Surrogate-model predictions (not first-principles results)

- monoclinic C14H12CuN6HgTe2 (space group C2/c): ML-r2SCAN+rVV10 net moment 0.007 μB/atom
- orthorhombic InNpO4 (space group Cmcm): ML-HSE electronic polarisability 11.0 Å³ per formula unit
- BeZnSeS (space group P3m1), V on Be's site, in the growth that favours it most: ML-r2SCAN with HSE06 band edges (remark: further charges may be stable) formation energy with Fermi level at valence band top (charge +1) -0.34 eV
- triclinic TeH12PdN4O4 (space group P-1): ML-r2SCAN+rVV10 distance to the next conduction band 0.56 eV